Estimates, from a fitted model

For each compound: ML-estimated forbidden gap [eV]; ML-estimated Young's modulus [GPa]; ML-estimated volume per atom [Å³]
NaLa₀.₉Tb₀.₁O₂: 5.13 110 15.79
SnS₀.₆Se₁.₄: 1.39 49 25.0
BaMg₂N₂: 2.32 140 15.97
Ge₄I₆S [C2/m]: 1.96 26 33.0
ErAgTe2: 1.23 56 28.9
Sn(InSe₂)₂: 1.15 47 26.3
Co₁.₇Al₁.₃O₄: 3.01 240 9.52
Ga₂HgTe₄ [I4/mcm]: 1.29 46 30.9
Ni₁₅B₈N₂₅: 1.23 210 8.93
Ga₁.₈Cu₀.₂S₂.₉: 2.58 67 21.1
manganese diphosphide [P2₁/c]: 0.33 310 13.29
Mn₀.₁Ni₀.₉GeB₂O₆: 4.02 250 8.75
Li₂Cd₃(SO₃)₄: 4.97 47 13.86
In₂Sb₃Pb₂Se₈I₃: 1.44 33 30.0
CsGd₂Na₀.₃Ag₂.₇Se₅: 1.73 50 26.8
Rb₄Na₂H₂Cl₂O₃: 4.50 24 21.9
TaNi₀.₁₄In₀.₈₆O₄: 4.40 210 11.85
Tl₀.₀₁SePb₀.₉₉: 0.23 67 28.8
Bi₄Pt(MnO₃)₄: 1.74 100 13.75
Cd₀.₂₆Hg₀.₇₄Te: 0.13 38 33.7
In₀.₇Ga₀.₃CuSe₂: 1.15 64 23.5
LaBe₃Sb₃: 0.18 100 21.6
K₂PtO₂: 2.12 79 16.98
Ba₃Ag₂Ge₂Se₈: 1.90 47 27.9
K3InO3: 3.06 45 19.78
KMnOP: 1.03 63 18.88
La3GaCuS7: 2.46 80 22.6
Ti₀.₉₆Y₀.₀₄O₂: 3.27 220 10.91
GaN₀.₆P₀.₄: 2.07 200 14.62
Zn₃Fe₂Br₂O₅ [I4/mmm]: 2.21 74 15.57
Rb₂NaBi₀.₈Sb₀.₂Cl₆: 3.00 25 30.6
Cs₂ZnSn₃S₈: 2.77 30 29.1